Estimates only: a machine-learned model predicted what each named method would give, and no value below is a calculation or measurement. Some random noise has been added.

Within estimated r2SCAN, the interfacial work of separation for Cr(110) in contact with VC(001) (rock salt structure) across an interface containing P at 0.58 monolayer coverage (remark: not checked against measurements) comes to 0.7 J/m2.
For the Nb(110)/Zr-ended orthorhombic perovskite-type CaZrO3(010) boundary decorated with Mg at an areal density of 7.0 nm^-2 (remark: this method failed a lab check: a work of adhesion's change between two substrates), we find the estimated r2SCAN+rVV10 relaxed work of separation (impurity left on the energetically preferred surface) to be 1.6 J/m².
As for a film of Pd(111) on CrB-type VB(111) with N impurities at 4.8e14 cm⁻² at the interface (remark: not checked against measurements), the work of separation (relaxed separated slabs minus the joined interface, per unit area, with the impurity on its preferred side) with estimated r2SCAN comes out at 2.3 J/m².
Method: estimated r2SCAN+rVV10; property: relaxed adhesion energy (work per area to split the interface, minimized over which surface keeps the impurity); structure: Cu(111) on MnP-type NiGe(111) with B at an areal density of 12.3 nm^-2 trapped beneath the film (remark: this method has passed no lab check, and failed one on pairs that react); value: 2.11 J/m2.
The relaxed work of separation that estimated r2SCAN assigns to Mo(110)/NbB(111) (CrB structure) with F at 12.6 atoms per nm² between film and substrate (remark: not checked against measurements) is about 0.92 J/m2.
For the Sn(100)/GaN(10-10) (wurtzite structure) interface after the addition of H at 4.3 atoms per nm² (remark: this method failed its lab check), estimated r2SCAN+rVV10 gives the film-substrate work of separation (including relaxation, with the impurity remaining on the surface where it is more stable) as 1.11 J/m².
In this work, the relaxed adhesion energy (work per area to split the interface, minimized over which surface keeps the impurity) for Pd2Si(0001) (Fe2P structure) coated with Ir(111), with 0.56 ML of O at the boundary (remark: this method has passed no lab check, and failed one on pairs that react) at the estimated r2SCAN+rVV10 level is 1.8 J/m².
The relaxed adhesion energy (work per area to split the interface, minimized over which surface keeps the impurity) that estimated r2SCAN assigns to the RuAl(110)-on-Hf-ended SrHfO3(101) (orthorhombic perovskite structure) interface carrying 5.3e14 O atoms per square centimetre (remark: not checked against measurements) is 0.9 J/m2.
The estimated r2SCAN value of the relaxed work of adhesion for the interface between Sn(100) and B-ended aluminium diboride-type ScB2(11-21) containing Cr at a dose of 9.5e14 cm^-2 (remark: not checked against measurements) is about 2.9 J/m².
Result for the Ga(010)/Sr-ended SrVO3(001) (cubic perovskite structure) junction incorporating 13.7 atoms of B per square nanometre (remark: this method has passed no lab check, and failed one on pairs that react), estimated r2SCAN+rVV10 level, interfacial work of separation: about 1.6 J/m².
The estimated r2SCAN+rVV10 value of the work of separation for Pd(001) bonded to rutile-type TiO2(110) with Ti at an areal density of 11.1 nm^-2 in between (remark: this method failed a lab check: a work of adhesion's change between two substrates) is 3.6 J/m2.
